A machine-learned model estimated all of the following values to approximate the stated functional; they are not calculations or measurements. Some random noise has been added.

The short answer is that the estimated HSE06 binding energy (drop in energy from two distant neutral defects to one neutral pair) for a substitutional In atom next to an interstitial F atom in Ge is about 0.6 eV.
Here the pairing energy (isolated neutral defects minus neutral pair, positive if bound) for the nearest-neighbour configuration of substitutional Na on the Ge site and an extra W atom between lattice sites in Ge (Fd-3m) is given by estimated HSE06 as 2.4 eV.
Note that the estimated HSE06 pair binding energy (energy of the isolated neutral defects minus that of the neutral pair) for the nearest-neighbour configuration of Cu at a site normally held by Ge and one Ga atom in place of a host Si atom in SiGe is 0.4 eV.
Question: For a defect pair in Ge (Fd-3m) with a single Cl atom replacing Ge next to interstitial Mn (remark: all defects neutral), what is the pairwise binding energy in estimated HSE06? Answer: 1.95 eV.
Estimated HSE06 | a vacancy with two Al on neighbouring lattice sites in germanium after capturing the F interstitial | neutral-interstitial binding energy | 3.68 eV
The neutral-interstitial binding energy for the N_i defect held at a vacancy with four C on neighbouring lattice sites in Si, according to estimated HSE06, is 2.1 eV.
If you need the capture energy (drop in energy on adding one neutral interstitial to the neutral cluster) for the vacancy-centred TeV cluster in Si (Fd-3m) after capturing an extra Cr atom between lattice sites, estimated HSE06 gives 2.75 eV.
In the case of the nearest-neighbour configuration of a single Zn atom replacing Si and a single Zn atom replacing Si in SiGe (F-43m), the pair binding strength (energy by which the neutral pair lies below its separate neutral constituents) from estimated HSE06 is 0.6 eV.
As for Ga on the Ge sublattice directly beside Ta on the Si sublattice in SiGe, ordered as zinc blende (the real alloy is random) (remark: all defects neutral), the pairwise binding energy with estimated HSE06 comes out at 0.9 eV.
Density functional theory with estimated HSE06 puts the cluster binding energy (isolated neutral vacancy and dopants minus the neutral cluster) for a vacancy with one Ge and one As on neighbouring lattice sites in Si (Fd-3m) at about 2.3 eV.
Estimated HSE06 binding energy (energy released when two neutral defects form a neutral pair) for SiGe, ordered as zinc blende (the real alloy is random) containing an extra O atom between lattice sites and one Sc atom in an interstitial position as nearest neighbours: 1.4 eV.
With exchange and correlation described by estimated HSE06, the defect-pair binding energy for the 1NN complex of a single vanadium interstitial with an interstitial Cu atom in Ge (Fd-3m) (remark: all defects neutral) is about 0.81 eV.
Q: What is the estimated HSE06 pair binding strength (energy by which the neutral pair lies below its separate neutral constituents) for Sn substituting for Ge with the Ca-on-Ge substitution as its nearest neighbour in germanium? A: 0.45 eV.
Estimated HSE06 predicts the neutral binding energy (referenced to the two isolated neutral defects, positive if pairing is favoured) for a single Al atom replacing Si immediately neighbouring In on the Ge sublattice in SiGe, ordered as zinc blende (the real alloy is random) to be 0.01 eV.
Estimated HSE06 | the 1NN complex of Na occupying one Si site with H at an interstitial site in SiGe, ordered as zinc blende (the real alloy is random) | binding energy (neutral pair relative to its separate neutral parts, positive if bound) | 2.06 eV
For a complex of Sc occupying one Ge site and a single La atom replacing Ge at nearest-neighbour separation in SiGe, estimated HSE06 gives the association energy (energy released on pairing, with all species neutral) as 1.3 eV.
